formula & symmetry & method & predicted E_gap [eV] \\
\hline
Cs2BiBr5 & I4mm, no. 107 & ML-HSE06 & 3.52 \\
Mn2HfSe4 & C2, no. 5 & ML-HSE06 & 1.41 \\
CsLi2TlSiO4 & Ima2 & ML-HSE06 & 4.39 \\
Li2SnCrO4 & C2/m, no. 12 & ML-HSE06 & 2.90 \\
PbGaIO6 & P-6, no. 174 & ML-HSE06 & 3.37 \\
BaAlSi5O2N7 & P1, no. 1 & ML-HSE06 & 5.29 \\
lithium hydride (LiH) & P63mc, no. 186 & ML-G0W0 with spin-orbit coupling & 6.40 \\
C11H15V3O6 & Aea2, no. 41 & ML-HSE06 & 3.25 \\
Sc3AlSe6 & Cm, no. 8 & ML-HSE06 & 1.69 \\
PbAuS & R-3m, no. 166 & ML-HSE06 with spin-orbit coupling & 0.00 \\
KSnN & R3m, no. 160 & ML-HSE06+D3 & 1.96 \\
NiPtRh2O6 & R3, no. 146 & ML-HSE06 & 2.61 \\
Ba2Ga4Sn5O18 & Cccm, no. 66 & ML-HSE06 & 3.75 \\
Rb2MoBr4F2 & Fmmm, no. 69 & ML-HSE06 & 1.87 \\
RbKAuBi & P21/m, no. 11 & ML-HSE06 & 1.41 \\
Cs4ScCuAg2Cl10 & Imm2, no. 44 & ML-DD-r2SCANH with spin-orbit coupling & 4.36 \\
K7Nb3PbF24 & P63/m, no. 176 & ML-HSE06 & 5.86 \\
K4Na2Mn2BeP4 & R-3m, no. 166 & ML-HSE06 & 1.84 \\
Na2Cu2NpSe4 & C2/m, no. 12 & ML-HSE06 & 1.15 \\
Si11H13NO4 & P-1, no. 2 & ML-HSE06 & 3.65 \\
Al4As2Se3 & C2, no. 5 & ML-HSE06 & 2.42 \\
Be4GeN4 & Pmma, no. 51 & ML-HSE06 & 4.09 \\
GdYRh2O6 & Ibca, no. 73 & ML-HSEsol & 2.29 \\
SrCaLuGaTe4 & P2/m, no. 10 & ML-HSE06 & 1.31 \\